Machine-learning estimates, not calculations

compound; symmetry; case; functional; remark; result
monoclinic Ga₂O₃; -; (V_Ga–Kᵢ) defect complex; ML-estimated HSE06 hybrid DFT; shallow levels aren't counted; transition level below conduction band (0/-1) 2.63 eV
wurtzite ZnO; P6₃mc; (C_O–V_O) defect complex; ML-estimated HSE06 hybrid DFT; shallow levels aren't counted; transition level below conduction band (+2/+1) 1.35 eV
zincblende BN; -; (F_N–Mo_B) defect complex; ML-predicted HSE06 hybrid DFT; shallow levels aren't counted; transition level below conduction band (+3/+2) 4.24 eV
cubic Y₂O₃; -; (Zn_Y–Nᵢ) defect complex; ML-HSE06 hybrid DFT; shallow levels aren't counted; transition level below conduction band (-3/-4) 0.89 eV
wurtzite AlN; -; (Hf_Al–Cᵢ) defect complex; ML-estimated HSE06 hybrid DFT; shallow levels aren't counted; transition level below conduction band (+2/+1) 4.07 eV
2H-WS₂; P6₃/mmc; (Re_W–Liᵢ) defect complex; estimated HSE06 hybrid DFT; shallow levels aren't counted; transition level below conduction band (+2/+1) 0.99 eV
wurtzite GaN; -; (Fe_Ga–Crᵢ) defect complex; ML-estimated HSE06 hybrid DFT; shallow levels aren't counted; transition level below conduction band (+3/+2) 2.78 eV
cassiterite (SnO₂); -; (Ca_Sn–Ga_Sn) defect complex; ML-predicted HSE06 hybrid DFT; shallow levels aren't counted; transition level below conduction band (+1/0) 2.4 eV
monoclinic InGaZnO₄; P2/m; (Be_Ga–Se_O) defect complex, ordered arrangement of the alloy atoms; ML-HSE06 hybrid DFT; shallow levels aren't counted; transition level below conduction band (+1/0) 1.57 eV
bixbyite In2O3; Ia-3; interstitial F next to interstitial O; ML-estimated HSE06 hybrid DFT; shallow levels aren't counted; transition level below conduction band (+1/0) 1.57 eV
tetragonal HfSiO₄; I4₁/amd; (Te_O–Zn_Si) defect complex; estimated HSE06 hybrid DFT; shallow levels aren't counted; transition level below conduction band (+3/+2) 6.22 eV
α-Al₂O₃; R-3c; (Ca_Al–Feᵢ) defect complex; surrogate HSE06 hybrid DFT; shallow levels aren't counted; transition level below conduction band (0/-1) 2.71 eV
alpha-quartz GeO₂; -; (C_O–Ta_Ge) defect complex; ML-HSE06 hybrid DFT; shallow levels aren't counted; transition level below conduction band (+4/+3) 4.89 eV
4H-SiC; P63mc; Sn on Si's site next to interstitial N; ML-estimated HSE06 hybrid DFT; shallow levels aren't counted; transition level below conduction band (+1/0) 2.06 eV
CuAu-I ordered In₀.₅Ga₀.₅As; -; (N_As–Si_Ga) defect complex, ordered arrangement of the alloy atoms; surrogate HSE06 hybrid DFT; shallow levels aren't counted; transition level below conduction band (+1/-1) 0.04 eV
monoclinic HfO₂; -; (N_O–Hfᵢ) defect complex; ML-HSE06 hybrid DFT; shallow levels aren't counted; transition level below conduction band (+3/+2) 1.86 eV
zincblende GaP; -; (C_Ga–Te_P) defect complex; ML-predicted HSE06 hybrid DFT; shallow levels aren't counted; transition level below conduction band (+1/0) 1.28 eV
monoclinic ordered Hf₀.₅Zr₀.₅O₂; Pc; (In_Hf–Si_Zr) defect complex, ordered arrangement of the alloy atoms; ML-predicted HSE06 hybrid DFT; shallow levels aren't counted; transition level below conduction band (-1/-3) 0.35 eV
cubic C; Fd-3m; (Se_C–Feᵢ) defect complex; surrogate HSE06 hybrid DFT; shallow levels aren't counted; transition level below conduction band (+2/+1) 3.52 eV
diamond cubic Si; -; (Mnᵢ–Mnᵢ) defect complex; surrogate HSE06 hybrid DFT; shallow levels aren't counted; transition level below conduction band (+1/0) 0.27 eV
antiferrodistortive SrTiO₃; -; (N_O–S_O) defect complex; ML-predicted HSE06 hybrid DFT; shallow levels aren't counted; transition level below conduction band (+5/+4) 1.97 eV
quartz (SiO₂); P3₂21; (Sb_Si–V_Si) defect complex; estimated HSE06 hybrid DFT; shallow levels aren't counted; transition level below conduction band (0/-1) 4.19 eV
zincblende AlAs; -; (Sb_Al–V_As) defect complex; ML-HSE06 hybrid DFT; shallow levels aren't counted; transition level below conduction band (+1/0) 0.83 eV
wurtzite BeO; P6₃mc; (N_O–Nᵢ) defect complex; estimated HSE06 hybrid DFT; shallow levels aren't counted; transition level below conduction band (+2/+1) 7.97 eV